A fitted model's guesses for materials that may not exist (not simulated directly):

Crystal; Space group; Case; Functional; Remark; Formation energy E_f of the defect with charge 0 for a Fermi level at the top of the valence band [eV]
MgZn3Te3Se; #146; point defect v_Te, growth conditions most conducive to defect formation; ML-r²SCAN+rVV10 with HSE06 band edges; further charges may be stable; 2.51
HgCd2Se2S; #36; point defect N_S, growth conditions most conducive to defect formation; ML-r²SCAN+rVV10 with HSE06 band edges; further charges may be stable; 4.19
LaSm3O6; #8; point defect Eu_La, growth conditions most conducive to defect formation; ML-r²SCAN with HSE06 band edges; further charges may be stable; -0.09
SrGeS3; Pnma; Ge on S's site, in the growth that favours it most; ML-r²SCAN+rVV10 with HSE06 band edges; further charges may be stable; 2.18
CaMg3O4; #8; point defect Al_Mg, growth conditions most conducive to defect formation; ML-r²SCAN with HSE06 band edges; further charges may be stable; 0.88
Mg3HgSe4; P-43m; Cu on Mg's site, in the growth that favours it most; ML-r²SCAN with HSE06 band edges; further charges may be stable; 0.73
GaAl3P4; #215; point defect O_P, growth conditions most conducive to defect formation; ML-r²SCAN with HSE06 band edges; further charges may be stable; 2.99
orthorhombic lithium titanyl phosphate; -; point defect Li_Ti, growth conditions most conducive to defect formation; ML-r²SCAN with HSE06 band edges; further charges may be stable; 4.19
Ca2SiS4; Pnma; C on Si's site, in the growth that favours it most; ML-r²SCAN with HSE06 band edges; further charges may be stable; 2.16
Cu3POSe3; #8; point defect Zn_Se, growth conditions most conducive to defect formation; ML-r²SCAN with HSE06 band edges; further charges may be stable; 2.82
Ba4Hf3SnO12; #2; point defect La_Ba, growth conditions most conducive to defect formation; ML-r²SCAN with HSE06 band edges; further charges may be stable; 2.17
BiAuTe2; #62; point defect Au_i, growth conditions most conducive to defect formation; ML-r²SCAN+rVV10 with HSE06 band edges; further charges may be stable; 0.86
SrGa2As2; #10; point defect C_As, growth conditions most conducive to defect formation; ML-r²SCAN with HSE06 band edges; further charges may be stable; 2.15
AgCd2AlS4; #121; point defect Ni_Al, growth conditions most conducive to defect formation; ML-r²SCAN with HSE06 band edges; further charges may be stable; 0.97
In8SbAs7; #216; point defect Sb_As, growth conditions most conducive to defect formation; ML-r²SCAN with HSE06 band edges; further charges may be stable; -0.05
KRbTe; Pnma; antisite K on the Rb sublattice, defect formation energy minimized over growth conditions; ML-r²SCAN+rVV10 with HSE06 band edges; further charges may be stable; -0.04
β-magnesium silicide; -; point defect Co_Mg, growth conditions most conducive to defect formation; ML-r²SCAN with HSE06 band edges; further charges may be stable; 1.78
KAg5Te3; #136; point defect Sr_Ag, growth conditions most conducive to defect formation; ML-r²SCAN+rVV10 with HSE06 band edges; further charges may be stable; 1.58
BaSrZn2O2S2; #156; point defect v_Sr, growth conditions most conducive to defect formation; ML-r²SCAN with HSE06 band edges; further charges may be stable; 4.32
Tl3In3Se2S4; #12; point defect S_In, growth conditions most conducive to defect formation; ML-r²SCAN with HSE06 band edges; further charges may be stable; 2.02
Cu2BaGeTe2Se2; #42; point defect Ca_Ba, growth conditions most conducive to defect formation; ML-r²SCAN+rVV10 with HSE06 band edges; further charges may be stable; 0.37
WSeS; P-3m1; Nb on W's site, in the growth that favours it most; ML-r²SCAN+rVV10 with HSE06 band edges; further charges may be stable; 0.20
ZnCd3Te4; #121; point defect Cd_Zn, growth conditions most conducive to defect formation; ML-r²SCAN+rVV10 with HSE06 band edges; further charges may be stable; -0.01
L-Mg2NF; -; point defect Te_N, growth conditions most conducive to defect formation; ML-r²SCAN with HSE06 band edges; further charges may be stable; 4.58
CdZn4Se5; #160; point defect Al_Zn, growth conditions most conducive to defect formation; ML-r²SCAN with HSE06 band edges; further charges may be stable; 0.66
caesium bifluoride; #140; point defect v_F, growth conditions most conducive to defect formation; ML-r²SCAN with HSE06 band edges; further charges may be stable; 2.29
ErBi2O4Cl; #123; point defect N_O, growth conditions most conducive to defect formation; ML-r²SCAN with HSE06 band edges; further charges may be stable; 3.36
BaAg2SnSeS3; #1; point defect H_i, growth conditions most conducive to defect formation; ML-r²SCAN+rVV10 with HSE06 band edges; further charges may be stable; 2.03
Sr3CaSn2O8; Cc; interstitial O, in the growth that favours it most; ML-r²SCAN with HSE06 band edges; further charges may be stable; 1.91
BeAs2; #15; point defect N_As, growth conditions most conducive to defect formation; ML-r²SCAN with HSE06 band edges; further charges may be stable; 2.69
Zn2WO4; #15; point defect Ni_Zn, growth conditions most conducive to defect formation; ML-r²SCAN with HSE06 band edges; further charges may be stable; 1.36
Na2AgAu5S4; #5; point defect Ce_Na, growth conditions most conducive to defect formation; ML-r²SCAN+rVV10 with HSE06 band edges; further charges may be stable; 2.92